Machine-learning estimates, not calculations

formula & functional & remark & work of separation per unit area [J m⁻²] \\
\hline
hexagonal V$_2$AlC(0001)/TaN(11-20) [P-6m2] junction & ML-estimated r²SCAN+rVV10 & - & 4.88 \\
hexagonal VB$_2$(10-11)/hexagonal TaSi$_2$(10-11) junction & ML-estimated r²SCAN+rVV10 & - & 3.01 \\
orthorhombic W$_2$C(010)/paraelectric BaAl$_2$O$_4$(0001) junction & ML-estimated r²SCAN+rVV10 & this method failed a lab check: work of separation & 2.4 \\
tetragonal HfSiS(001)/cubic ThN(100) junction & ML-estimated r²SCAN+rVV10 & - & 2.04 \\
body-centered tetragonal In(110)/A15 Nb$_3$Au(110) junction & ML-estimated r²SCAN+rVV10 & - & 3.11 \\
CsCl-type YbIn(110)/α-Ga(001) junction & ML-estimated r²SCAN+rVV10 & - & 1.83 \\
Ibam V6Si5(010) on Pn-3m Ag2O(100) & ML-estimated r²SCAN+rVV10 & this method failed a lab check: work of separation & 3.87 \\
orthorhombic CaNb$_2$O$_4$(011)/hexagonal BN(0001) junction & ML-estimated r²SCAN+rVV10 & - & 0.61 \\
P63/mmc Os(0001) on Fm-3m GdSb(100) & ML-estimated r²SCAN+rVV10 & - & 2.97 \\
orthorhombic perovskite SrRuO$_3$(010)/hexagonal AuSn(0001) junction & ML-estimated r²SCAN+rVV10 & - & 1.52 \\
P4/mmm CoPt(101) on P63/mmc Os(0001) & ML-estimated r²SCAN+rVV10 & - & 5.31 \\
trigonal Sc$_2$C(01-11)/hexagonal Ho(0001) junction & ML-estimated r²SCAN+rVV10 & - & 2.39 \\